Throughout this document, values are a machine-learned model's estimates of what the named functional would produce, not calculations or measurements. Some random noise has been added.

In this work, the binding energy (neutral defects, isolated defects minus complex) for the hafnium-carbon pair (Hfᵢ–C_{O}) in rutile germanium dioxide (P4₂/mnm) at the estimated hybrid DFT (HSE06) level is 4.7 eV.
Note on a pair made of a missing Hf atom and an interstitial N atom in HZO (#7, ordered alloy): association energy (energy cost of separating the pair) for neutral pair from neutral constituents with estimated hybrid DFT (HSE06) is 4.7 eV.
With the estimated hybrid DFT (HSE06) functional, the pair binding energy (neutral defects, isolated defects minus complex) for the complex formed by an interstitial Ag atom and a N interstitial in β-trisilicon tetranitride (P6₃/m) works out to about 3.3 eV.
The binding energy E_b for neutral defects (positive means attraction) obtained with estimated hybrid DFT (HSE06) for an arsenic–sulfur defect pair (AsHf–SO) in monoclinic HfO2 is about 0.7 eV.
Estimated hybrid DFT (HSE06) predicts the E_bind (> 0 is attractive) for neutral pair from neutral constituents for Ge on Si's site next to interstitial vanadium in HfSiO4 (I41/amd) to be 0.82 eV.
Modelling interstitial Ru paired with interstitial S in cubic Y₂O₃ with estimated hybrid DFT (HSE06), one finds that the pair binding energy for neutral defects (energy released on pairing) is about 4.35 eV.
Applied to Bi on N's site next to C on B's site in BN (F-43m), estimated hybrid DFT (HSE06) gives the binding energy (positive if they attract) (between neutral defects) as 0.66 eV.
The value we adopt for the estimated hybrid DFT (HSE06) E_b (positive means attraction) for neutral defects of a Na dopant on a Hf site complexed with an Au dopant on a Si site in hafnon (hafnium(IV) silicate) is 1.1 eV.
With exchange and correlation described by estimated hybrid DFT (HSE06), the neutral-state binding energy for an extra Al atom on the monolayer directly beside substitutional Y on the Mo site in 1L-MoS2 is about 2.4 eV.
The estimated hybrid DFT (HSE06) pairing energy for neutral pair from neutral constituents (positive means attraction) for the manganese–fluorine complex (Mn$_\text{Sc}$–F$_\text{i}$) in C-type scandia is 1.25 eV.
Next is Pt on Zr's site next to interstitial B in ZrSiO4 (I41/amd), where estimated hybrid DFT (HSE06) puts the binding energy (energy cost of separating the pair) for neutral defects at about 7.7 eV.
The estimated hybrid DFT (HSE06) value of the binding energy (positive if they attract) (between neutral defects) for a gold–magnesium defect pair (Au(i)–Mg(Hf)) in ordered Hf0.5Zr0.5O2 (Pc, chemically ordered alloy) is 3.1 eV.
For the neutral-state binding energy of a vacancy left by a missing W atom as a nearest neighbour of a single As atom replacing Se in 1L-WSe2, estimated hybrid DFT (HSE06) yields 0.74 eV.
